Crystal, Space group, Case, Theory, r2SCAN-BTE orientationally averaged lattice thermal conductivity at 300 K in the isotopically pure limit [W/(m·K)]
ordered BeSnAs1.5P0.5, "C2, #5", -, ML-r²SCAN, 26.2
Dy1 Mo2 Na1 O8, "I-4, #82", temperature: 300, ML-r²SCAN, 2.54